Rough figures, taken from calculations and perturbed at random.

Method: approximate r2SCAN (VASP, relaxed); property: E_seg (bulk → site); structure: Se substituting for Si in the amorphous Ti0.50(Si,Ge)0.50 contact film on Si0.5Ge0.5 (site 19 with 7 Ti, 1 Ge and 1 Si neighbors, wide sample 2); value: -1.7 eV.
We consider a complex of a Ga-on-Al substitution and an Al vacancy in α-alumina (R-3c) (remark: Ga_Al–v_Al(+2) can rearrange into a lower defect; Ga_Al–v_Al(+1) can rearrange into a lower defect; Ga_Al–v_Al can rearrange into a lower defect), for which the approximate HSE06 hybrid DFT (+/2+) defect level above the top of the valence band is 0.07 eV.
For As on Si's site next to Be on Si's site in 4H-SiC (P63mc), approximate HSE06 hybrid DFT gives the (-/0) defect level below the bottom of the conduction band as about 2.06 eV.
Here the binding energy (energy released on pairing) for neutral defects for a complex of substitutional Sb and the H interstitial in silicon is given by approximate HSE06 hybrid DFT as 1.32 eV.
If approximate r2SCAN meta-GGA is used for a complex of an Al-on-Hf substitution and a Mg-on-Hf substitution in HZO (Pc, modeled as an ordered alloy) (remark: the host may rearrange around Al_Hf–Mg_Hf(+1); a lower state of Al_Hf–Mg_Hf(+1) may be missing; the host may rearrange around Al_Hf–Mg_Hf(0)), the resulting (0/+) defect level above the top of the valence band is about -0.49 eV.
The short answer is that the approximate HSE06 + SOC conduction band offset (second layer relative to the first layer) for the junction between In0.3125Al0.6875P and In0.25Al0.5625Ga0.1875As0.3125P0.6875 (substrate: GaAs(001)) is -0.03 eV.
Approximate r2SCAN meta-GGA metastable (4-/3-) defect level above the top of the valence band for a complex of a Ca-on-Hf substitution and a Sn-on-Hf substitution in m-hafnium oxide (remark: some electrons of Ca_Hf–Sn_Hf(-4) may be the host's own): about 4.04 eV.
We consider Sn_i diffusion in orthorhombic yttrium fluoride (neutral), for which the approximate r2SCAN meta-GGA energy barrier for migration along [0 1 0] is 0.56 eV.
This section concerns a complex of a F-on-O substitution and an O vacancy in tetragonal germanium dioxide, whose binding energy (energy released on pairing) for neutral defects in approximate HSE06 hybrid DFT is 0.43 eV.
The (2-/-) defect level below the bottom of the conduction band for a complex of a Hf-on-Si substitution and a Mg-on-Si substitution in beta-silicon nitride (P63/m), according to approximate HSE06 hybrid DFT, is about 3.6 eV.
The approximate HSE06 hybrid DFT value of the binding energy (energy released on pairing) for P_S (q = -1) + Ta_Mo (q = -1) + h⁺ ⇌ (P_S-Ta_Mo) (q = -1) for P on S's site next to Ta on Mo's site in 2H-MoS2 (P63/mmc) is about -0.2 eV.
Our approximate r2SCAN meta-GGA estimate of the binding energy (energy released on pairing) for C_O (q = -2) + Ti_Zr (q = 0) ⇌ (C_O-Ti_Zr) (q = -2) for C on O's site next to Ti on Zr's site in monoclinic ZrO2 (P21/c) is 0.71 eV.
For reference, the approximate PBE0 (-/0) defect level above the top of the valence band for a complex of an Al vacancy and the H interstitial in theta-alumina is about 1.8 eV.
Approximate r2SCAN+rVV10 with HSE06 band edges puts the conduction band offset (top layer relative to the bottom layer) for PtSSe on Mo0.25W0.75Te2 at about -0.39 eV.
With approximate r2SCAN meta-GGA, the energy of vacancy formation for Ti migration by the vacancy mechanism in Ni (Fm-3m, fcc, on Ni's site, paired with a vacancy of Ni) is about 1.9 eV.
With exchange and correlation described by approximate HSE06 hybrid DFT, the metastable (0/+) defect level below the bottom of the conduction band for a complex of a Zn vacancy and the H interstitial in IGZO (P2/m, modeled as an ordered alloy) (remark: the host may rearrange around v_Zn–H_i(+1)) is about 2.4 eV.
Note on SnO on CdBr2 (remark: this method failed a lab check: barrier for holes): valence band offset (bottom layer relative to the top layer) with approximate r2SCAN+rVV10 with HSE06 band edges is -1.69 eV.
Approximate r2SCAN+rVV10 with HSE06 band edges puts the valence band offset (bottom layer relative to the top layer) for Mo0.5W0.5S2 on HfSe2 (remark: this method failed a lab check: barrier for holes) at about -0.17 eV.
